Estimates, from a fitted model

ML-estimated bandgap [eV]
Cu1.11Ag0.89ZnSnS4: 1.6
Cs4HgI6: 3.3
MnMg(CN2)2 (Pna21, #33): 3.5
PbSF: 2.1
ordered KSe1.5Te0.5 (P21/c, #14): 1.8
Sb2S0.04Se2.96: 1.2
RbLi2Be3H9: 5.0
NaBi0.5Sb0.5S2: 1.2
KSb3S5: 1.8
BaNi2P2H4O10: 4.5
CsHo2AsS7 (C2/c, #15): 2.5
Ag2Au(VO3)5: 1.9
Gd1.35Sc0.65Te3: 0.35
LiBa0.8Ca0.2Al3N4: 3.8
Ho0.95Eu0.05CrO3: 3.2
ordered Zn0.5Hg0.5O2C2P2: 3.3
Sr2Zn3H10: 3.8
Li5Ga0.8Rb0.2Se4: 3.1
CoTa0.02F1.98 (P42/mnm, #136): 5.7
NbO0.04S2.96: 1.0
NaYb0.6Y0.4Se2: 2.0
LiTaRe2O7: 1.1
KSbAs2: 1.1
LiGdGeO4: 5.7
AlBr4Cd: 4.1
In0.96Nb0.04Br3: 2.8
Li3ErAl2O6: 6.8
Cs3Al2CdAg9S10: 2.1
O11Ta2Tl4: 2.4
Ca2ZnSiBi2S8: 2.0
W0.58Ir0.42S2: 1.2
BaAl2SnSe6: 2.3